Ca2Ag9Ga [P4/mmm, no. 123] by ML-r2SCAN -> bulk modulus (K) 73 GPa
Ca10La15Se18S12 [C2/m, no. 12] by ML-r2SCAN+rVV10 -> bulk modulus (K) 57 GPa
Hf3Zr3V7W7 [R3m, no. 160] by ML-r2SCAN -> imaginary part of the interband dielectric function at 1 eV 45.1
DyPdSn2 [Cmcm] by ML-r2SCAN -> reflectance (λ = 650 nm) 54.2 %